{"formula": "monoclinic Al₂Cu₂SeTe₃", "sg": "C2, monoclinic", "case": "for T = 300 K", "xc": "ML-r²SCAN+rVV10", "isotopically pure κph [W/m·K]": 9}
{"formula": "tetragonal divanadium pentoxide", "sg": "I4/m, tetragonal", "case": "temperature: 300", "xc": "ML-r²SCAN", "average LTC at 300 K excluding isotope scattering, from r2SCAN Boltzmann transport calculations [W/m·K]": 5}
{"formula": "triclinic CuNa₃S₆Y₂", "sg": "P1, triclinic", "xc": "ML-r²SCAN+rVV10", "average LTC at 300 K excluding isotope scattering, from r2SCAN Boltzmann transport calculations [W/m·K]": 1.7}
{"formula": "triclinic IrP₄", "sg": "P-1, triclinic", "case": "for T = 300 K", "xc": "ML-r²SCAN", "isotopically pure κph [W/m·K]": 27}